# Neural-network predictions for materials that may not exist

magnesium selenide MgSe [F-43m], (210)-oriented surface, from the bulk band edges; ML-r²SCAN+rVV10; ionization potential (IP) 6.60 eV
gallium bismuth sulfide GaBi3S6 [P21/m], (010)-oriented surface, from the bulk band edges; ML-HSE06 hybrid DFT; ionization potential (IP) 6.18 eV
Y2Te2(Te2) [C2/m], (001)-oriented surface, from the bulk band edges; ML-HSE06 hybrid DFT; ionization potential (IP) 5.24 eV
copper scandium vanadium oxide Cu18Sc17VO36 [R3], (11-20)-oriented surface, from the bulk band edges; ML-HSE06 hybrid DFT; ionization potential (IP) 4.47 eV
beta-K2SO4-type Rb2ZnBr4, (101)-oriented surface, from the bulk band edges; ML-r²SCAN+rVV10; ionization potential (IP) 6.58 eV
HoFeO3 [P-1], (10-1) surface, from the bulk band edges; ML-r²SCAN+U (remark: 4f levels left out); ionization potential (IP) 5.78 eV
MgMnTeO6 [P312], (11-20)-oriented surface, from the bulk band edges; ML-HSE06 hybrid DFT; ionization potential (IP) 9.09 eV
K3RbTe6Pb4 [R-3m], (10-14) surface, from the bulk band edges; ML-HSE06 hybrid DFT; ionization potential (IP) 4.48 eV
K2MoOF5 [Pnma], (110)-oriented surface, from the bulk band edges; ML-HSE06 hybrid DFT; ionization potential (IP) 6.15 eV
CsV(PO4)2 [C2/m], (11-2) surface, from the bulk band edges; ML-r2SCAN meta-GGA; ionization potential (IP) 7.86 eV
silver copper titanium telluride AgCuTiTe3 [C2/m], (40-1)-oriented surface, from the bulk band edges; ML-HSE06 hybrid DFT; ionization potential (IP) 5.07 eV
AlCr7O12 [R3], (10-17) surface, from the bulk band edges; ML-r2SCAN meta-GGA; ionization potential (IP) 5.83 eV
cesium palladium bromide Cs2PdBr6 [Fm-3m], (110)-oriented surface, from the bulk band edges; ML-HSE06 hybrid DFT; ionization potential (IP) 7.36 eV
SrPt4P6 [C2/c], (100) surface, from the bulk band edges; ML-r²SCAN+rVV10; ionization potential (IP) 4.25 eV
Tm2SiO5 [P21/c], (010) surface, from the bulk band edges; ML-HSE06 hybrid DFT (remark: 4f levels left out); ionization potential (IP) 8.14 eV
SP2O6 [C2/c], (001)-oriented surface, from the bulk band edges; ML-r²SCAN+rVV10; ionization potential (IP) 8.48 eV
chromium molybdenum fluoride CrMoF6 [R-3], (01-12)-oriented surface, from the bulk band edges; ML-HSE06 hybrid DFT; ionization potential (IP) 7.93 eV
calcium tin phosphide Ca5Sn2P6 [Pbam], (010)-oriented surface, from the bulk band edges; ML-HSE06 hybrid DFT; ionization potential (IP) 2.61 eV
magnesium mercury telluride MgHg2Te3 [Cmc21], (010)-oriented surface, from the bulk band edges; ML-HSE06 hybrid DFT; ionization potential (IP) 5.69 eV
GdMoO4Br [C2/m], (001)-oriented surface, from the bulk band edges; ML-HSE06 hybrid DFT; ionization potential (IP) 8.18 eV
Si7Bi2As6O32 [C2/c], (110)-oriented surface, from the bulk band edges; ML-r2SCAN meta-GGA; ionization potential (IP) 8.09 eV
Zr(PO4)F [C2/m], (110)-oriented surface, from the bulk band edges; ML-r2SCAN meta-GGA; ionization potential (IP) 9.21 eV
copper cobalt sulfide CuCoS2 [R-3m], (0001)-oriented surface, from the bulk band edges; ML-r2SCAN meta-GGA; ionization potential (IP) 4.79 eV
B11Sb3O21 [C2/m], (101) surface, from the bulk band edges; ML-HSE06 hybrid DFT; ionization potential (IP) 7.97 eV